Approximate values from a learned model for real and hypothetical materials (not calculations)

Nd2Y2Zr3O12 (space group R3m) (at 300 K) was studied in ML-r²SCAN, where its lattice thermal conductivity κl in the absence of isotopic disorder equals 1.65 W m-1 K-1.
Within ML-r²SCAN, monoclinic Ra₃Y₃N₅ (space group C2/c, #15) is found to have a directionally averaged lattice thermal conductivity κl at room temperature for a monoisotopic composition (Peierls–Boltzmann equation, r2SCAN) of 1.33 W m-1 K-1.
CdI2 (space group R3m) was studied in ML-r²SCAN+rVV10, where its directionally averaged lattice thermal conductivity κl at room temperature for a monoisotopic composition (Peierls–Boltzmann equation, r2SCAN) equals 1.00 W m-1 K-1.
monoclinic NiAu₂ZrO₄ (space group P2/m, #10) (temp. 300 K) was studied in ML-r²SCAN+U, where its lattice thermal conductivity κl in the absence of isotopic disorder equals 9.2 W m-1 K-1.
Within ML-r²SCAN, SrAl2O4 (space group P21/c) (at 300 K) is found to have a lattice thermal conductivity κl in the absence of isotopic disorder of 2.25 W m-1 K-1.
MgBeGe2N4 (space group Pc) (temperature: 300) was studied in ML-r²SCAN, where its directionally averaged lattice thermal conductivity κl at room temperature for a monoisotopic composition (Peierls–Boltzmann equation, r2SCAN) equals 56 W m-1 K-1.
rhombohedral Ba₂CaV₂O₈ (space group R3̄m, #166) (temp. 300 K) was studied in ML-r²SCAN+U, where its lattice thermal conductivity κl in the absence of isotopic disorder equals 1.20 W m-1 K-1.
Within ML-r²SCAN, CaCu3O4 (space group Cmmm) is found to have a directionally averaged lattice thermal conductivity κl at room temperature for a monoisotopic composition (Peierls–Boltzmann equation, r2SCAN) of 7.3 W m-1 K-1.
orthorhombic Cu₃CoFe₈O₁₆ (space group Pmna, #53) (temp. 300 K) was studied in ML-r²SCAN, where its lattice thermal conductivity κl in the absence of isotopic disorder equals 8.4 W m-1 K-1.
monoclinic MgCd₂Te₃ (space group Cc, #9) (temp. 300 K) was studied in ML-r²SCAN+rVV10, where its lattice thermal conductivity κl in the absence of isotopic disorder equals 3.6 W m-1 K-1.
rhombohedral CsCrTe₂ (space group R3m, #160) (temp. 300 K) was studied in ML-r²SCAN, where its lattice thermal conductivity κl in the absence of isotopic disorder equals 2.79 W m-1 K-1.
Sr2LiCuN2 (space group I41/amd) (temperature: 300) was studied in ML-r²SCAN, where its directionally averaged lattice thermal conductivity κl at room temperature for a monoisotopic composition (Peierls–Boltzmann equation, r2SCAN) equals 6.2 W m-1 K-1.
Within ML-r²SCAN+rVV10, monoclinic KRbSc₈Tl₂Te₄Se₁₀ (space group C2, #5) is found to have a directionally averaged lattice thermal conductivity κl at room temperature for a monoisotopic composition (Peierls–Boltzmann equation, r2SCAN) of 0.78 W m-1 K-1.
monoclinic Ba₂MgSb₂O₈ (space group C2/m, #12) (temp. 300 K) was studied in ML-r²SCAN, where its lattice thermal conductivity κl in the absence of isotopic disorder equals 4.2 W m-1 K-1.
monoclinic PdAsP (space group Cc, #9) was studied in ML-r²SCAN, where its directionally averaged lattice thermal conductivity κl at room temperature for a monoisotopic composition (Peierls–Boltzmann equation, r2SCAN) equals 31.0 W m-1 K-1.
Within ML-r²SCAN, Li9Ca2MgOF13 (space group I4/mmm) (at 300 K) is found to have a lattice thermal conductivity κl in the absence of isotopic disorder of 4.2 W m-1 K-1.
Within ML-r²SCAN, monoclinic Ac₂Si₂S₇ (space group P2₁/c, #14) (temp. 300 K) is found to have a lattice thermal conductivity κl in the absence of isotopic disorder of 0.77 W m-1 K-1.
Within ML-r²SCAN, tetragonal KMgP (space group P4/nmm, #129) (temp. 300 K) is found to have a lattice thermal conductivity κl in the absence of isotopic disorder of 5.2 W m-1 K-1.
trigonal Bi₂Te₂S (space group P3̄c1, #165) was studied in ML-r²SCAN+rVV10, where its directionally averaged lattice thermal conductivity κl at room temperature for a monoisotopic composition (Peierls–Boltzmann equation, r2SCAN) equals 1.84 W m-1 K-1.
rhombohedral Li₄OsH₆ (space group R3̄c, #167) (temp. 300 K) was studied in ML-r²SCAN, where its lattice thermal conductivity κl in the absence of isotopic disorder equals 3.2 W m-1 K-1.
monoclinic Eu₃Si₆O₉N₄ (space group Cm, #8) was studied in ML-r²SCAN, where its directionally averaged lattice thermal conductivity κl at room temperature for a monoisotopic composition (Peierls–Boltzmann equation, r2SCAN) equals 2.63 W m-1 K-1.
trigonal TmH₁₇C₁₇Br₂O₅ (space group P3, #143) was studied in ML-r²SCAN+D4, where its directionally averaged lattice thermal conductivity κl at room temperature for a monoisotopic composition (Peierls–Boltzmann equation, r2SCAN) equals 1.13 W m-1 K-1.
Within ML-r²SCAN+rVV10, monoclinic PtP₂Se₆ (space group C2, #5) (temp. 300 K) is found to have a lattice thermal conductivity κl in the absence of isotopic disorder of 6.0 W m-1 K-1.
Within ML-r²SCAN+U, Ra2Co5O3F15 (space group P-1) (at 300 K) is found to have a lattice thermal conductivity κl in the absence of isotopic disorder of 1.90 W m-1 K-1.
Within ML-r²SCAN, tetragonal Zn₂SnSiAs₄ (space group I4̄, #82) (temp. 300 K) is found to have a lattice thermal conductivity κl in the absence of isotopic disorder of 16.0 W m-1 K-1.
Within ML-r²SCAN, monoclinic LiInP₂O₇ (space group P2₁, #4) (temp. 300 K) is found to have a lattice thermal conductivity κl in the absence of isotopic disorder of 2.87 W m-1 K-1.
Li2(NH3)2Te (space group P-3m1) was studied in ML-r²SCAN, where its directionally averaged lattice thermal conductivity κl at room temperature for a monoisotopic composition (Peierls–Boltzmann equation, r2SCAN) equals 2.74 W m-1 K-1.
Within ML-r²SCAN+rVV10, monoclinic Ni₃Ge₅Se₄S₄ (space group P2, #3) is found to have a directionally averaged lattice thermal conductivity κl at room temperature for a monoisotopic composition (Peierls–Boltzmann equation, r2SCAN) of 5.2 W m-1 K-1.
Within ML-r²SCAN, monoclinic AuTa₃O₈ (space group P2₁/c, #14) (temp. 300 K) is found to have a lattice thermal conductivity κl in the absence of isotopic disorder of 2.08 W m-1 K-1.
monoclinic ReSi₃S₈ (space group C2/c, #15) (temperature: 300) was studied in ML-r²SCAN+rVV10, where its directionally averaged lattice thermal conductivity κl at room temperature for a monoisotopic composition (Peierls–Boltzmann equation, r2SCAN) equals 12.1 W m-1 K-1.
Within ML-r²SCAN+D4, tetragonal Si₃Ge₂S₂ (space group P4̄m2, #115) (temperature: 300) is found to have a directionally averaged lattice thermal conductivity κl at room temperature for a monoisotopic composition (Peierls–Boltzmann equation, r2SCAN) of 26.4 W m-1 K-1.
monoclinic Rb₃AsTe₃ (space group C2/c, #15) (temp. 300 K) was studied in ML-r²SCAN+rVV10, where its lattice thermal conductivity κl in the absence of isotopic disorder equals 0.321 W m-1 K-1.